README: all listed values are machine-learned estimates of what the stated method would give and should not be cited as calculations or measurements. Some random noise has been added.

Note that the ML-estimated HSE06 binding energy (positive if they attract) (between neutral defects) for a fluorine–scandium defect pair (F$_{i}$–Sc$_{Ge}$) in rutile germanium oxide (P4$_2$/mnm) is 2.36 eV.
Estimated binding energy (positive if they attract) (between neutral defects) for the (H(N)–Scᵢ) defect complex in GaN (gallium nitride) (ML-estimated HSE06): about 1.8 eV.
With exchange and correlation described by ML-estimated HSE06, the binding energy (positive if they attract) (between neutral defects) for Na at the Al position paired with a vanadium interstitial in rhombohedral perovskite lanthanum aluminate is 5.36 eV.
Within the ML-estimated HSE06 approximation, the binding energy Eb (positive means attraction) for neutral pair from neutral constituents for a niobium–lanthanum defect pair (Nb_i–La_Sc) in cubic Sc2O3 (Ia-3, No. 206) takes the value 0.57 eV.
The predicted binding energy of the complex (positive = bound) for neutral pair from neutral constituents for interstitial B next to interstitial vanadium in β-Ga2O3 (C2/m), using ML-estimated HSE06, is -0.5 eV.
If you need the binding energy (cost of moving the two defects far apart, all species neutral) for the nearest-neighbour pair of one oxygen atom in place of a host S atom and an extra hydrogen atom on the monolayer in 1L WS2, ML-estimated HSE06 gives about 1.3 eV.
The ML-estimated HSE06 functional places the binding energy (positive if they attract) (between neutral defects) for Cl_i–Na_i in hexagonal La2O3 (P-3m1) at about 3.42 eV.
For reference, the ML-estimated HSE06 association energy (energy cost of separating the pair) for neutral defects for a platinum-for-magnesium substitution adjacent to a chromium interstitial defect (Pt$_\text{Mg}$–Cr$_\text{i}$) in magnesium oxide (MgO) (No. 225) is 4.30 eV.
[ML-estimated HSE06] The binding energy (positive if they attract) (between neutral defects) for a S<sub>O</sub>-S<sub>i</sub> pair in rutile TiO<sub>2</sub> is 0.5 eV.
